# Estimates from a network trained on simulations for materials that may not exist

When SrAu$_{2}$Ga$_{5}$ in C2/m, No. 12 is calculated with ML-r2SCAN meta-GGA, the E$_{f}$ is -0.38 eV/atom.

When LiNiPdO$_{4}$ in Imma, No. 74 is calculated with ML-r2SCAN+U, the hole mass is 2.33 m0.

We ran ML-r2SCAN meta-GGA on Ca$_{4}$B$_{6}$O$_{13}$(100) in I$\bar{4}$3m, No. 217 and found that its surface energy γ is 1.13 J m-2.

When Y$_{2}$Te$_{2}$S in C2/c, No. 15 is calculated with ML-r2SCAN+rVV10, the electron effective mass is 0.53 m0.

We ran ML-r2SCAN+rVV10 on cubic AlSb(111)B deposited on tetragonal BaS$_{3}$(100) (remark: this method failed a lab check) and found that its work of separation is 1.23 J m-2.

We ran ML-r2SCAN meta-GGA on La$_{6}$Ag$_{3}$Pd$_{8}$Rh in Amm2, No. 38 and found that its estimated bandgap energy is 0.00 eV.

We ran ML-r2SCAN+D3 on melt-quenched amorphous S$_{46}$Te$_{37}$As$_{11}$Ga$_{6}$ (remark: a learned potential made the glass) and found that its formation energy per atom is -0.05 eV/atom.

We ran ML-HSE06 hybrid DFT on a chlorine dopant on an oxygen site (Cl$_{O}$) in Li$_{2}$Mg$_{2}$(SO$_{4}$)$_{3}$ in Pbcn, No. 60 (remark: further charges may be stable) and found that its donor level (+/0) above E$_{v}$ is 3.64 eV.

When an isolated P impurity in bcc Cr is calculated with ML-r2SCAN meta-GGA, the enthalpy of solution from the pure element is -0.10 eV.

We ran ML-HSE06 hybrid DFT on Rb$_{2}$Li$_{2}$CaBr$_{6}$ in C2/m, No. 12 and found that its estimated bandgap energy is 5.65 eV.

When TiRuGa in I4mm is calculated with ML-r2SCAN meta-GGA, the incompressibility is 184 GPa.

When Cs$_{3}$TaPo$_{2}$S$_{2}$ in Fmm2, No. 42 is calculated with ML-r2SCAN+rVV10, the electron effective mass is 1.03 m0.

When Sc$_{2}$CoGa$_{8}$(113) in P4/mmm, No. 123 is calculated with ML-r2SCAN meta-GGA, the surface energy γ is 1.12 J m-2.

When YAgSnS$_{3}$ in Pnma, No. 62 is calculated with ML-HSE06 hybrid DFT, the estimated bandgap energy is 1.92 eV.

When a cubic Pd(100) contact on hexagonal SrAgP(0001) is calculated with ML-r2SCAN+rVV10 with HSE06 band edges (remark: this method failed a lab check), the electron injection barrier is 1.01 eV.

We ran ML-r2SCAN meta-GGA on CsCa(CO$_{3}$)F in P$\bar{6}$2m, No. 189 and found that its directionally averaged lattice thermal conductivity κ$_{l}$ at 300 K for a monoisotopic composition (Peierls–Boltzmann equation, r2SCAN) is 1.51 W m-1 K-1.